# Approximate values from a learned model for materials that may not exist (not first-principles results)

Q: What does ML-r2SCAN+rVV10 with HSE06 band edges give for monolayer MoS2 on Pd(110) (remark: this method failed a lab check)?
A: The n-type Schottky barrier height is 0.91 eV.

Task: estimate the ML-r2SCAN+rVV10 with HSE06 band edges result for ML PtTe2/Rh(110) (remark: this method failed a lab check).
Answer: n-type Schottky barrier height 1.03 eV

Q: What does ML-r2SCAN+rVV10 with HSE06 band edges give for monolayer h-BN on ZrC(100) (remark: this method failed a lab check)?
A: The n-type Schottky barrier height is 2.40 eV.

Q: What does ML-r2SCAN+rVV10 with HSE06 band edges give for monolayer HfSe2 on 1T-TaS2 (remark: this method failed a lab check)?
A: The n-type Schottky barrier height is 0.46 eV.

Task: estimate the ML-r2SCAN+rVV10 with HSE06 band edges result for ML WSSe (Se side down)/Ru(0001) (remark: this method failed a lab check).
Answer: n-type Schottky barrier height 0.98 eV

Task: estimate the ML-r2SCAN+rVV10 with HSE06 band edges result for monolayer GaS on IrTe2 (remark: this method failed a lab check).
Answer: n-type Schottky barrier height 1.30 eV

Q: What does ML-r2SCAN+rVV10 with HSE06 band edges give for ML GaSe/NiAl(110) (remark: this method failed a lab check)?
A: The n-type Schottky barrier height is 1.03 eV.

Task: estimate the ML-r2SCAN+rVV10 with HSE06 band edges result for monolayer Sb2Te3 on Ti(0001) (remark: this method failed a lab check).
Answer: n-type Schottky barrier height -0.16 eV

Task: estimate the ML-r2SCAN+rVV10 with HSE06 band edges result for ML SnS/Zn(10-10) (remark: this method failed a lab check).
Answer: n-type Schottky barrier height 0.94 eV

Task: estimate the ML-r2SCAN+rVV10 with HSE06 band edges result for ML GaSe/VTe2 (remark: this method failed a lab check).
Answer: n-type Schottky barrier height 1.42 eV

Q: What does ML-r2SCAN+rVV10 with HSE06 band edges give for ML MoSi2N4/Sb(0001) (remark: this method failed a lab check)?
A: The n-type Schottky barrier height is 0.59 eV.

Task: estimate the ML-r2SCAN+rVV10 with HSE06 band edges result for ML PdSe2/NiAl(110) (remark: this method failed a lab check).
Answer: n-type Schottky barrier height 1.02 eV

Task: estimate the ML-r2SCAN+rVV10 with HSE06 band edges result for ML GeSe/Zr(0001) (remark: this method failed a lab check).
Answer: n-type Schottky barrier height 1.13 eV

Q: What does ML-r2SCAN+rVV10 with HSE06 band edges give for ML PdS2/Cu(111) (remark: this method failed a lab check)?
A: The n-type Schottky barrier height is 0.58 eV.

Task: estimate the ML-r2SCAN+rVV10 with HSE06 band edges result for ML BiOBr/Rh(110) (remark: this method failed a lab check).
Answer: n-type Schottky barrier height -0.42 eV

Task: estimate the ML-r2SCAN+rVV10 with HSE06 band edges result for ML MoSSe (Se side down)/Td-WTe2 (remark: this method failed a lab check).
Answer: n-type Schottky barrier height 0.97 eV

Task: estimate the ML-r2SCAN+rVV10 with HSE06 band edges result for ML BiOBr/Pb(100) (remark: this method failed a lab check).
Answer: n-type Schottky barrier height -0.40 eV

Task: estimate the ML-r2SCAN+rVV10 with HSE06 band edges result for ML SnS2/Ta(111) (remark: this method failed a lab check).
Answer: n-type Schottky barrier height 0.77 eV

Task: estimate the ML-r2SCAN+rVV10 with HSE06 band edges result for ML HfS2/Ni(100) (remark: this method failed a lab check).
Answer: n-type Schottky barrier height 0.43 eV

Task: estimate the ML-r2SCAN+rVV10 with HSE06 band edges result for monolayer SnS2 on In(001) (remark: this method failed a lab check).
Answer: n-type Schottky barrier height 0.20 eV

Q: What does ML-r2SCAN+rVV10 with HSE06 band edges give for ML MoSSe (S side down)/Fe(100) (remark: this method failed a lab check)?
A: The n-type Schottky barrier height is 0.54 eV.

Task: estimate the ML-r2SCAN+rVV10 with HSE06 band edges result for ML BiOCl/Rh(111) (remark: this method failed a lab check).
Answer: n-type Schottky barrier height -0.11 eV

Task: estimate the ML-r2SCAN+rVV10 with HSE06 band edges result for ML ZrNCl/Ru(10-10) (remark: this method failed a lab check).
Answer: n-type Schottky barrier height 0.09 eV

Q: What does ML-r2SCAN+rVV10 with HSE06 band edges give for monolayer ZrSe2 on Bi(01-12) (remark: this method failed a lab check)?
A: The n-type Schottky barrier height is 0.24 eV.